* Au(111) on ThO2(111) (fluorite structure): ML-r²SCAN+rVV10 with HSE06 band edges Ec − EF at the interface 3.35 eV
* TiAl(101) deposited on lithium metasilicate-type Li2SiO3(100): ML-r²SCAN+rVV10 with HSE06 band edges Ec − EF at the interface 2.36 eV
* a-HfTaOx (Hf:Ta = 81:19): ML-r²SCAN+rVV10 (remark: a learned potential made the glass) formation energy -3.59 eV atom⁻¹
* trigonal VNa2 in P3, trigonal: ML-r2SCAN bulk modulus B 14.7 GPa
* AlGaSi3Ge3N10 in C2: ML-r2SCAN total (electronic + ionic) dielectric constant 8.9
* Li2MgCl4 in Fmmm: ML-r2SCAN electronic dielectric permittivity εel (r2SCAN meta-GGA) 2.81
* Nb2O in P312, (11-22) surface: ML-PBEsol surface energy σ 2.19 J/m2
* triclinic Fe17Ti11O42(101) in P1, triclinic, from the bulk band edges: ML-HSE06 ionisation energy 5.12 eV
* amorphous Bi67Ti15Hf18: ML-r2SCAN (remark: a learned potential made the glass) formation energy -0.04 eV atom⁻¹
* Ti5Te4 on c-BN(001): ML-r²SCAN with HSE06 band edges (remark: this method failed a lab check) Ec − EF at the interface 2.87 eV
* zircon-type praseodymium orthovanadate: ML-r2SCAN E_f -3.25 eV atom⁻¹
* amorphous Ge36Te53S11: ML-r²SCAN with HSE06's shift (remark: a learned potential made the glass; this method failed a lab check) estimated optical band gap Eg from the Tauc plot 0.54 eV
* hexagonal NdGa2(10-12)/orthorhombic BaB2Se6(001) interface: ML-r²SCAN+rVV10 with HSE06 band edges (remark: this method failed a lab check; 4f levels left out) Ec − EF at the interface 0.88 eV
* rhombohedral Tb2SiI2 in R-3m, rhombohedral: ML-r²SCAN+D4 bulk modulus B 24.5 GPa
* Pb5Ti4ZrO15 in Cmc21: ML-HSE06 estimated E_gap 3.34 eV
* trigonal YMgZnAlSe5(01-11) in P3m1, trigonal: ML-r2SCAN ionisation energy 5.39 eV
* Ba4ThP4 in P42/nmc, at 300 K: ML-r²SCAN+rVV10 κ_lat without phonon-isotope scattering 1.91 W/m·K
* tetragonal RhNbZn2 in P4/mmm, tetragonal: ML-r2SCAN E_f -0.34 eV atom⁻¹
* hexagonal RuNi3(10-12) in P6_3/mmc, hexagonal: an ML model of the study of adsorption in HSE06 (starting from r²SCAN's structures) ΔE_ads(CO) at the HSE06 level -2.09 eV
* tetragonal Pt3Ge(101) on a cubic Si(100) substrate: ML-r²SCAN+rVV10 (remark: this method failed a lab check) work of separation 3.45 J/m2
* monoclinic SrTl2Cl8 in C2, monoclinic: ML-r2SCAN high-frequency dielectric constant ε∞ 3.23
* TcRu3 in Pmmn: ML-r2SCAN estimated E_gap 0.00 eV
* P63/m Si3N4(0001) on Fm-3m GeTe(100): ML-r²SCAN+rVV10 with HSE06 band edges hole barrier from Si3N4 into GeTe -1.88 eV
* Immm Ti3B4(001) on I4/mcm TlInSe2(211): ML-r²SCAN+rVV10 with HSE06 band edges (remark: this method failed a lab check) Ec − EF at the interface -0.13 eV